Machine-learning estimates, not calculations

When a defect pair of the oxygen vacancy and a copper interstitial defect in monoclinic HfO2 is calculated with surrogate hybrid DFT (HSE06) (remark: shallow levels aren't counted), the transition level ε(+4/+3) measured down from the CBM is 4.16 eV.

We ran estimated hybrid DFT (HSE06) on indium diffusing interstitially in 4H-CSi (q = +1) and found that its migration barrier is 2.27 eV.